Approximate values from a learned model for real and hypothetical materials.

LaMoN$_3$ (lanthanum molybdenum nitride) (No. 159), at 300 K by ML-r²SCAN => isotopically pure lattice thermal conductivity 5.3 W/(m K)
LaGaO$_3$ (lanthanum gallium oxide) (No. 54) by ML-r²SCAN+rVV10 => mean lattice thermal conductivity with one isotope of each element at 300 K by the Boltzmann equation in r2SCAN 3.9 W/(m K)
PbGa4O7 (C2/c), at 300 K by ML-r²SCAN => isotopically pure lattice thermal conductivity 2.73 W/(m K)
Ca$_2$PdO$_4$ (calcium palladium oxide) (No. 74), at 300 K by ML-r²SCAN => isotopically pure lattice thermal conductivity 15.5 W/(m K)
Ag$_4$SiS$_4$ (No. 5) by ML-r²SCAN => mean lattice thermal conductivity with one isotope of each element at 300 K by the Boltzmann equation in r2SCAN 0.37 W/(m K)
NaYSe$_2$ (sodium yttrium selenide) (No. 166), at 300 K by ML-r²SCAN => isotopically pure lattice thermal conductivity 4.1 W/(m K)
PbSb$_2$B$_6$N$_6$Te (No. 143) by ML-r²SCAN => mean lattice thermal conductivity with one isotope of each element at 300 K by the Boltzmann equation in r2SCAN 23.4 W/(m K)
Si$_9$P$_{16}$Pd$_5$Pt$_3$ (No. 88), temperature: 300 by ML-r²SCAN => mean lattice thermal conductivity with one isotope of each element at 300 K by the Boltzmann equation in r2SCAN 4.2 W/(m K)
La$_{15}$Cu$_{16}$AlO$_{48}$ (lanthanum copper aluminum oxide) (No. 146), at 300 K by ML-r²SCAN+U => isotopically pure lattice thermal conductivity 2.70 W/(m K)
RuZn$_2$H$_6$ (ruthenium zinc hydride) (No. 225), temperature: 300 by ML-r²SCAN => mean lattice thermal conductivity with one isotope of each element at 300 K by the Boltzmann equation in r2SCAN 3.5 W/(m K)
Rb$_6$In$_{13}$Sb$_{12}$P$_3$ (No. 198), temperature: 300 by ML-r²SCAN+rVV10 => mean lattice thermal conductivity with one isotope of each element at 300 K by the Boltzmann equation in r2SCAN 0.60 W/(m K)
MnSn$_3$S$_3$O (No. 31), at 300 K by ML-r²SCAN => isotopically pure lattice thermal conductivity 1.41 W/(m K)
ordered RuTe$_{0.5}$Se$_{1.5}$ (No. 6), at 300 K by ML-r²SCAN+rVV10 => isotopically pure lattice thermal conductivity 18.7 W/(m K)
La$_2$Ti$_3$O$_9$ (lanthanum titanium oxide) (No. 176) by ML-r²SCAN => mean lattice thermal conductivity with one isotope of each element at 300 K by the Boltzmann equation in r2SCAN 2.30 W/(m K)
Mg$_2$NbB$_{18}$C$_2$ (No. 2), at 300 K by ML-r²SCAN => isotopically pure lattice thermal conductivity 18.2 W/(m K)
ordered Zn$_{0.8}$Hg$_{0.2}$Se$_{0.5}$S$_{0.5}$ (No. 82), temperature: 300 by ML-r²SCAN => mean lattice thermal conductivity with one isotope of each element at 300 K by the Boltzmann equation in r2SCAN 2.76 W/(m K)